These calculated values have been blurred a little, so none is exact.

Approximate DFT-HSE06 predicts the binding energy Eb for neutral pair from neutral constituents (positive means attraction) for a nearest-neighbor La_Hf–V_O pair in hafnium silicate (I4₁/amd) to be 4.06 eV.
For the binding energy Eb for Hf_In• + Zn_Ga× ⇌ (Hf_In–Zn_Ga)• (positive means attraction) of a nearest-neighbor Hf_In–Zn_Ga pair in IGZO (P2/m, long-range-ordered alloy), approximate PBE0 yields 0.29 eV.
The approximate HSE06 + SOC prediction for the VBO (In₀.₃₁₂₅Al₀.₆₈₇₅As₀.₁₈₇₅P₀.₈₁₂₅ − Al₀.₂₅Ga₀.₇₅As₀.₈₇₅P₀.₁₂₅) of the In₀.₃₁₂₅Al₀.₆₈₇₅As₀.₁₈₇₅P₀.₈₁₂₅–Al₀.₂₅Ga₀.₇₅As₀.₈₇₅P₀.₁₂₅ heterointerface, pseudomorphic on GaAs(001) is about -0.59 eV.
The approximate HSE06 + SOC data give the change in electron Schottky barrier height for the phosphorus impurity occupying silicon site 1 in plane 5, surrounded by 4 Si, at an amorphous Ti₀.₅₀Si₀.₅₀ contact on silicon (sample 3) as about -0.59 eV.
As for Coᵢ diffusion in bulk 2H-tungsten disulfide (1+ charge state, unpaired electrons: 2), the migration barrier within the (0 0 1) plane with approximate DFT-HSE06 comes out at about 0.56 eV.
Approximate r2SCAN with HSE06 band edges predicts the Schottky barrier Φp for PtPb4 on O-terminated diamond(001) (remark: this method failed its lab check) to be 1.91 eV.
The approximate r2SCAN+rVV10 with HSE06 band edges data give the Schottky barrier Φp for the ScAs(100)/CaP(10-10) contact (remark: this method failed a lab check: a barrier's change between two metals on one substrate) as about 0.06 eV.
We consider interstitial Cu at the Ge/Si₀.₂₅Ge₀.₇₅(001) interface (1.59×10¹⁴ cm⁻²) (remark: another sort of site lies lower; the alloy is an ordered stand-in), for which the approximate DFT-r2SCAN energy of the interstitial configuration in the interior of the Si₀.₂₅Ge₀.₇₅ layer, measured from the primary interface site is about -0.03 eV.
Within approximate r2SCAN+rVV10 with HSE06 band edges, the Schottky barrier Φp for the TiIr₃(100)/LiAlGe(100) contact (remark: this method failed a lab check: a barrier's change between two metals on one substrate) comes to about 0.31 eV.
Going by approximate LDA (VASP, on a learned potential's structure), the ΔE_seg per defect for W Σ7(123) GB + F_i (site 1) should be about -3.35 eV.
The approximate DFT-HSE06 value of the binding energy Eb for neutral pair from neutral constituents (positive means attraction) for a vacancy of Ge next to interstitial F in zinc-blende SiGe (F-43m, an ordered alloy) (remark: v_Ge–F_i(0) can rearrange into a lower defect; v_Ge–F_i can rearrange into a lower defect; v_Ge(0) can rearrange into a lower defect; F_i can rearrange into a lower defect) is 2.20 eV.
